Surrogate-model predictions

formula & symmetry & case & functional & result \\
\hline
alpha-quartz SiO$_{2}$ & - & Be interstitial adjacent to a S dopant on an O site (Be$_\text{i}$–S$_\text{O}$) & estimated HSE06 & association energy (Fermi level at the conduction band minimum, energy released on pairing) 0.35 eV \\
wurtzite ZnO & P63mc & Sc on Zn's site next to Zn on O's site & ML-HSE06 & association energy ((Sc$_\text{Zn}$-Zn$_\text{O}$)$^{5+}$ formed from Sc$_\text{Zn}^{+}$ + Zn$_\text{O}^{4+}$, energy released on pairing) -1.46 eV \\
2H-WSe$_{2}$ & - & F interstitial adjacent to an O dopant on a Se site (F$_\text{i}$–O$_\text{Se}$) & estimated HSE06 & association energy ((O$_\text{Se}$-F$_\text{i}$)$^{-}$ formed from O$_\text{Se}^{0}$ + F$_\text{i}^{-}$, energy released on pairing) 0.27 eV \\
beta-Si3N4 & P63/m & B on Si's site next to interstitial Na & ML-HSE06 & association energy ((B$_\text{Si}$-Na$_\text{i}$)$^{2-}$ formed from B$_\text{Si}^{-}$ + Na$_\text{i}^{-}$, energy released on pairing) -0.03 eV \\
wurtzite BeO & - & W dopant on a Be site adjacent to a Ba dopant on a Be site (W$_\text{Be}$–Ba$_\text{Be}$) & ML-estimated HSE06 & association energy ((Ba$_\text{Be}$-W$_\text{Be}$)$^{3+}$ formed from Ba$_\text{Be}^{0}$ + W$_\text{Be}^{3+}$, energy released on pairing) 0.17 eV \\
hexagonal GaN & - & Y dopant on a Ga site adjacent to a S dopant on a N site (Y$_\text{Ga}$–S$_\text{N}$) & estimated HSE06 & association energy (neutral pair from neutral constituents, energy released on pairing) -0.15 eV \\
ZrHfO$_{4}$ & Pc & Na dopant on a Hf site adjacent to an Al dopant on a Hf site (Na$_\text{Hf}$–Al$_\text{Hf}$), ordered alloy phase & ML-HSE06 & association energy ((Al$_\text{Hf}$-Na$_\text{Hf}$)$^{0}$ formed from Al$_\text{Hf}^{0}$ + Na$_\text{Hf}^{0}$, energy released on pairing) 1.41 eV \\
polar orthorhombic HfO$_{2}$ & Pca2$_{1}$ & vanadium interstitial adjacent to an Ag dopant on a Hf site & ML-HSE06 & association energy ((Ag$_\text{Hf}$-vanadium$_\text{i}$)$^{-}$ formed from Ag$_\text{Hf}^{3-}$ + vanadium$_\text{i}^{2+}$, energy released on pairing) 2.03 eV \\
zincblende GaAs & - & Y dopant on a Ga site adjacent to a Te dopant on an As site (Y$_\text{Ga}$–Te$_\text{As}$) & ML-HSE06 & association energy ((Te$_\text{As}$-Y$_\text{Ga}$)$^{+}$ formed from Te$_\text{As}^{+}$ + Y$_\text{Ga}^{0}$, energy released on pairing) 0.05 eV \\
CaF2 & Fm-3m & As on F's site next to N on F's site & ML-estimated HSE06 & association energy ((As$_\text{F}$-N$_\text{F}$)$^{+}$ formed from As$_\text{F}^{+}$ + N$_\text{F}^{0}$, energy released on pairing) 4.13 eV \\
zinc-blende ZnS & F-43m & Cd on Zn's site next to interstitial N & ML-HSE06 & association energy (neutral pair from neutral constituents, energy released on pairing) 0.22 eV \\
monoclinic ZrO2 & P21/c & In on Zr's site next to Sb on Zr's site & ML-predicted HSE06 & association energy ((In$_\text{Zr}$-Sb$_\text{Zr}$)$^{+}$ formed from In$_\text{Zr}^{0}$ + Sb$_\text{Zr}^{+}$, energy released on pairing) 0.16 eV \\